crystal	symmetry	case	method	formation energy [eV]
CdZnSiSe₄	I4̄	neutral cadmium monovacancy, Cd-rich	ML-r2SCAN+rVV10	3.45
Lu₅Ir₃	P4/ncc	neutral iridium monovacancy, Ir-rich	ML-r²SCAN	2.52